ML estimates for real and hypothetical materials (not first-principles results).

NaGdCo3TeO10 (P21) | ML-r2SCAN+U, with HSE06's ε∞ | static dielectric constant κ: 13.8
Ca6Bi2OC (Fm-3m) | ML-DFT-r2SCAN | heat of formation: -1.30 eV/atom